# Neural-network predictions for materials that may not exist (not calculations)

[ML-r²SCAN+rVV10] BaScAs (space group P2, No. 3): minimum principal-axis bare plasma energy ħω_p,min = 0.97 eV
[ML-r2SCAN] ZrRh3Ga2 (space group P-3m1): minimum principal-axis bare plasma energy ħω_p,min = 2.73 eV
[ML-r2SCAN] YLa2In3 (space group P4/mmm, No. 123): minimum principal-axis bare plasma energy ħω_p,min = 2.58 eV
[ML-r²SCAN+rVV10] AgMnSe2 (space group Cm): minimum principal-axis bare plasma energy ħω_p,min = 1.54 eV